Estimated by a model fitted to DFT

Task: estimate the ML-predicted HSE06 hybrid DFT result for a defect pair of Cl on the O site and F on the O site in theta-Al₂O₃ (remark: shallow levels aren't counted).
Answer: (0/2+) thermodynamic transition level below the conduction band edge 1.33 eV

Q: What does estimated HSE06 hybrid DFT give for a defect pair of N on the O site and the N interstitial in monoclinic HfO₂?
A: The pair binding energy for N_O⁴⁺ + Nᵢ²⁺ ⇌ (N_O–Nᵢ)⁶⁺ (isolated defects minus complex) is -0.49 eV.

Q: What does ML-HSE06 hybrid DFT give for a defect pair of a F substitutional and the Fe interstitial in diamond cubic Si (Fd-3m) (remark: shallow levels aren't counted)?
A: The (0/1+) thermodynamic transition level below the conduction band edge is 0.63 eV.

Task: estimate the ML-r2SCAN meta-GGA result for interstitial Sb (Sbᵢ) diffusion in ZrO₂ (P4₂/nmc) (tetragonal, q = +5).
Answer: migration barrier 2.83 eV

Task: estimate the ML-HSE06 hybrid DFT result for a defect pair of Li on the Ga site and W on the Ga site in β-Ga₂O₃ (C2/m) (remark: shallow levels aren't counted).
Answer: (0/1+) thermodynamic transition level above the valence band edge 2.67 eV

Task: estimate the estimated HSE06 hybrid DFT result for a defect pair of N on the O site and a Si-site vacancy in α-quartz SiO₂.
Answer: pair binding energy for N_O¹⁻ + V_Si⁴⁻ ⇌ (N_O–V_Si)⁵⁻ (isolated defects minus complex) -2.43 eV

Q: What does ML-estimated HSE06 hybrid DFT give for a defect pair of Ge on the Zn site and the Be interstitial in zinc-blende ZnS?
A: The pair binding energy for neutral defects (isolated defects minus complex) is 0.76 eV.

Task: estimate the surrogate HSE06 hybrid DFT result for P on Ge's site next to interstitial vanadium (V, which isn't a vacancy) in α-quartz GeO2 (P3121).
Answer: pair binding energy for P_Ge¹⁺ + vanadiumᵢ¹⁻ ⇌ (P_Ge–vanadiumᵢ)⁰ (isolated defects minus complex) 1.79 eV

Q: What does estimated HSE06 hybrid DFT give for a defect pair of Ge on the Si site and the Li interstitial in beta-Si₃N₄?
A: The pair binding energy for neutral defects (isolated defects minus complex) is 0.77 eV.

Task: estimate the estimated r2SCAN meta-GGA result for Pd migration by the interstitial mechanism in La2O3 (P-3m1) (hexagonal, charge 0).
Answer: migration barrier 0.74 eV

Q: What does ML-estimated HSE06 hybrid DFT give for a defect pair of Nb on the Hf site and a Si-site vacancy in zircon-type HfSiO₄ (remark: shallow levels aren't counted)?
A: The (5-/4-) thermodynamic transition level above the valence band edge is 6.74 eV.

Q: What does ML-predicted HSE06 hybrid DFT give for P on C's site next to interstitial Fe in C (Fd-3m) (remark: shallow levels aren't counted)?
A: The (1+/2+) thermodynamic transition level above the valence band edge is 2.24 eV.

Task: estimate the ML-HSE06 hybrid DFT result for a defect pair of an O antisite on the N site and the Cr interstitial in Si₂N₂O (Cmc2₁) (remark: shallow levels aren't counted).
Answer: (1-/0) thermodynamic transition level above the valence band edge 4.23 eV

Q: What does estimated HSE06 hybrid DFT give for a defect pair of F on the O site and interstitial O in bixbyite In₂O₃ (remark: shallow levels aren't counted)?
A: The (1+/2+) thermodynamic transition level above the valence band edge is 0.48 eV.

Task: estimate the ML-predicted r2SCAN meta-GGA result for diffusion of Ge-site Nb via Ge vacancies in Ge (Fd-3m) (diamond-cubic, q = -1).
Answer: migration barrier 1.61 eV

Task: estimate the ML-predicted r2SCAN meta-GGA result for diffusion of Si-site Ag via Si vacancies in NiSi (Pnma) (orthorhombic).
Answer: migration barrier 1.83 eV

Q: What does ML-estimated r2SCAN meta-GGA give for interstitial Sb (Sbᵢ) diffusion in AlN (P6₃mc) (wurtzite, q = +3)?
A: The migration barrier is 2.03 eV.

Task: estimate the estimated HSE06 hybrid DFT result for a defect pair of Y on the Ge site and the H interstitial in zinc-blende SiGe (F-43m) (ordered mixed crystal).
Answer: pair binding energy for Y_Ge¹⁻ + Hᵢ¹⁻ ⇌ (Y_Ge–Hᵢ)²⁻ (isolated defects minus complex) 0.01 eV

Task: estimate the estimated HSE06 hybrid DFT result for a defect pair of C on the Te site and a Cd-site vacancy in sphalerite-type CdTe (remark: shallow levels aren't counted).
Answer: (2-/0) thermodynamic transition level above the valence band edge 0.83 eV

Q: What does ML-estimated HSE06 hybrid DFT give for a defect pair of the Cr interstitial and interstitial Ga in α-GaN?
A: The pair binding energy for Crᵢ¹⁺ + Gaᵢ¹⁺ ⇌ (Crᵢ–Gaᵢ)²⁺ (isolated defects minus complex) is 0.66 eV.

Task: estimate the ML-HSE06 hybrid DFT result for Mo on S's site next to a vacancy of S in 2H-MoS2 (P63/mmc) (remark: shallow levels aren't counted).
Answer: (1-/0) thermodynamic transition level above the valence band edge 0.81 eV

Task: estimate the estimated HSE06 hybrid DFT result for a defect pair of the H interstitial and the Mn interstitial in rutile (TiO₂) (remark: shallow levels aren't counted).
Answer: (0/1+) thermodynamic transition level above the valence band edge 3.13 eV

Task: estimate the ML-predicted HSE06 hybrid DFT result for Sn on C's site next to a vacancy of C in 4H-SiC (P63mc) (remark: shallow levels aren't counted).
Answer: (2-/1-) thermodynamic transition level above the valence band edge 2.84 eV

Task: estimate the estimated HSE06 hybrid DFT result for a defect pair of Na on the Sn site and Sc on the Sn site in rutile SnO₂ (P4₂/mnm).
Answer: pair binding energy for Na_Sn¹⁺ + Sc_Sn⁰ ⇌ (Na_Sn–Sc_Sn)¹⁺ (isolated defects minus complex) 1.48 eV